Machine-learning estimates, not calculations

{"formula": "MgAu (110) (Pm3̄m) on top of Pt₅Se₄ (001) (P2₁/c)", "xc": "ML-estimated r2SCAN+rVV10", "ideal work of separation [J m-2]": 1.8}
{"formula": "Ta₃B₂ (110) (P4/mbm) on top of Ni₃P (100) (I4̄)", "xc": "ML-estimated r2SCAN+rVV10", "ideal work of separation [J m-2]": 4.9}
{"formula": "LiZnP (110) (F4̄3m) on top of WS₂ (0001) (P6₃/mmc)", "xc": "ML-estimated r2SCAN+rVV10", "ideal work of separation [J m-2]": 0.3}
{"formula": "Y (0001) coating on ZrO₂ (001) (baddeleyite structure)", "xc": "ML-estimated r2SCAN+rVV10", "remark": "this method failed a lab check: a work of adhesion's change between two substrates", "ideal work of separation [J m-2]": 2.4}